Surrogate-model predictions

Fm-3m Co (111) grown on Fm-3m Pd (111) by ML-predicted r2SCAN+rVV10 → work of interfacial separation 3.93 J/m^2
Pnma Ir2Si(100) on Fm-3m CoSi2(110) by ML-predicted r2SCAN+rVV10 → work of interfacial separation 4.42 J/m^2
Pnma GaO2H (100) grown on I4/mmm Rb2CaH4 (001) by ML-predicted r2SCAN+rVV10 → work of interfacial separation 0.33 J/m^2
Fm-3m TaN (100) grown on R-3m NaTlO2 (10-14) by ML-predicted r2SCAN+rVV10 (remark: this method failed a lab check: work of separation) → work of interfacial separation 2.88 J/m^2